Machine-learning estimates, not calculations

ML-HSE06 run on monoclinic HfO2, Te on the O site paired with Y substituting for Hf (remark: shallow levels aren't counted) finished: distance of the -1/-3 level below the conduction band = 0.08 eV